Surrogate-model predictions

* I4/mmm Ba2ZnN2(110) on P-3m1 Ho2O2Se(0001): surrogate r2SCAN+rVV10 ideal work of separation (W_sep) 0.78 J/m^2
* LaCuOSe(100) [P4/nmm] on top of LaSeF(10-10) [P63/mmc]: surrogate r2SCAN+rVV10 ideal work of separation (W_sep) 0.64 J/m^2
* Fm-3m PtIn2(110) on Fm-3m SnF3(100): surrogate r2SCAN+rVV10 (remark: this method failed a lab check: work of separation) ideal work of separation (W_sep) 0.38 J/m^2
* CoSi2(110) [Fm-3m] on top of YRh2(110) [Fd-3m]: surrogate r2SCAN+rVV10 ideal work of separation (W_sep) 4.19 J/m^2
* Li(111) [Im-3m] on top of LiZn(110) [Fd-3m]: surrogate r2SCAN+rVV10 ideal work of separation (W_sep) 1.31 J/m^2
* BaZnO2(10-10) [P3121] on top of Ag2SiS3(10-1) [P21/c]: surrogate r2SCAN+rVV10 ideal work of separation (W_sep) 0.72 J/m^2
* MgPd(110) [Pm-3m] on top of SnF3(110) [Fm-3m]: surrogate r2SCAN+rVV10 (remark: this method failed a lab check: work of separation) ideal work of separation (W_sep) 1.82 J/m^2
* Sr-terminated SrZrO3(010) covered by Pt(001): surrogate r2SCAN+rVV10 (remark: this method failed a lab check: a work of adhesion's change between two substrates) separation work 1.52 J/m^2
* CaCN2(01-12) [R-3m] on top of ZnGeP2(100) [I-42d]: surrogate r2SCAN+rVV10 ideal work of separation (W_sep) 0.58 J/m^2
* Pm-3m PrHg(100) on P-3m1 Sm2O2Se(01-11): surrogate r2SCAN+rVV10 (remark: this method failed a lab check: work of separation) ideal work of separation (W_sep) 2.01 J/m^2
* NbAs(101) [I41md] on top of RbYS2(0001) [R-3m]: surrogate r2SCAN+rVV10 (remark: this method failed a lab check: work of separation) ideal work of separation (W_sep) 0.26 J/m^2
* I-42d ZnCN2(110) on I-42d ZnSiAs2(101): surrogate r2SCAN+rVV10 ideal work of separation (W_sep) 0.54 J/m^2
* BaPd(010) [Cmcm] on top of Te2SO7(010) [Pmn21]: surrogate r2SCAN+rVV10 (remark: this method failed a lab check: work of separation) ideal work of separation (W_sep) 0.87 J/m^2
* Sr(001) on Si-ended Mo5Si3(110) (W5Si3 structure): surrogate r2SCAN+rVV10 (remark: this method has passed no lab check, and failed one on pairs that react) separation work 1.7 J/m^2
* P63/mmc AlTi4N3(0001) on R-3 Ba2BiSbO6(01-12): surrogate r2SCAN+rVV10 (remark: this method failed a lab check: work of separation) ideal work of separation (W_sep) 1.86 J/m^2
* Sr(10-11) [P63/mmc] on top of Mo5Si3(110) [I4/mcm]: surrogate r2SCAN+rVV10 ideal work of separation (W_sep) 2.15 J/m^2
* Pd3Sn(111) [Pm-3m] on top of Ge(100) [Fd-3m]: surrogate r2SCAN+rVV10 (remark: this method failed a lab check: work of separation) ideal work of separation (W_sep) 2.15 J/m^2
* HfGe2(010) [Cmcm] on top of Rb2Se(110) [Fm-3m]: surrogate r2SCAN+rVV10 (remark: this method failed a lab check: work of separation) ideal work of separation (W_sep) 0.7 J/m^2
* NdPt2(110) [Fd-3m] on top of LiPb(01-12) [R-3m]: surrogate r2SCAN+rVV10 ideal work of separation (W_sep) 1.95 J/m^2
* YSi2(103) [I41/amd] on top of TiSb2(110) [I4/mcm]: surrogate r2SCAN+rVV10 ideal work of separation (W_sep) 1.64 J/m^2
* Al(100) [Fm-3m] on top of MoS2(0001) [P63/mmc]: surrogate r2SCAN+rVV10 (remark: this method failed a lab check: work of separation) ideal work of separation (W_sep) 0.42 J/m^2
* V3Ge(110) [Pm-3n] on top of CoSn(0001) [P6/mmm]: surrogate r2SCAN+rVV10 ideal work of separation (W_sep) 4.8 J/m^2
* LaRh2(110) [Fd-3m] on top of Nb3Sn(110) [Pm-3n]: surrogate r2SCAN+rVV10 ideal work of separation (W_sep) 5.36 J/m^2
* BN(110) [F-43m] on top of SnF3(110) [Fm-3m]: surrogate r2SCAN+rVV10 ideal work of separation (W_sep) 1 J/m^2